| Compound | Symmetry | Theory | max. plasma freq. [eV] |
|---|---|---|---|
| Ni3Pd3Sc8Se2 | #99 | ML-r2SCAN meta-GGA | 4.28 |
| Ba2GePt6Sn | #12 | ML-r2SCAN meta-GGA | 3.43 |
| B2Gd3Ni13 | #191 | ML-r2SCAN meta-GGA | 3.44 |
| Ba2Ni3PtSi2 | Cmm2 | ML-r2SCAN meta-GGA | 4.41 |
| SnV2O6 | C2/m | ML-r2SCAN meta-GGA | 1.92 |
| AcN2Sr | #12 | ML-r2SCAN meta-GGA | 1.48 |
| B4Mo2W | #71 | ML-r2SCAN meta-GGA | 6.68 |
| Ta3V7Si6 | P-62m | ML-r2SCAN meta-GGA | 2.12 |
| Ba7Ni3Sn | #8 | ML-r2SCAN meta-GGA | 1.49 |
| LaZrPd2Ga4 | R-3m | ML-r2SCAN meta-GGA | 4.19 |
| Ba5Ru2Sb | #140 | ML-r2SCAN meta-GGA | 2.01 |
| Fe3Li2O8Pt | #166 | ML-r2SCAN+U | 1.28 |
| Ca3GaIr3 | #12 | ML-r2SCAN meta-GGA | 3.02 |
| EuInNi5 | #166 | ML-r2SCAN meta-GGA | 2.93 |
| Hf2Sc4Zr | #71 | ML-r2SCAN meta-GGA | 3.04 |
| Ti3V9In12Ag8 | Immm | ML-r2SCAN meta-GGA | 2.40 |